Au14GaB (Amm2)
functional: ML-r2SCAN
E_coh: 3.53 eV/atom

Li3Co(NO2)6 (R-3)
functional: ML-r2SCAN+U
spacing of the two lowest CBs: 0.01 eV